Predictions of a model fitted to DFT for real and hypothetical materials (not simulated directly):

We ran ML-r²SCAN on cubic K₂TiTeO₆ in Fm3̄m and found that its predicted band gap is 1.9 eV. We ran ML-r2SCAN+rVV10 on monoclinic ScCu₂Te₃(110) in Cc and found that its surface energy is 0.5 J/m². When HfSiS/ML MoSSe (Se side down) is calculated with ML-r2SCAN+rVV10, the unrelaxed work of separation is 0.3 J/m². We ran ML-r2SCAN with HSE06 band edges on the F_O defect in monoclinic Zn₂P₂O₇ in C2/m (remark: further charges may be stable) and found that its transition level above valence band (+1/0) is 4.8 eV.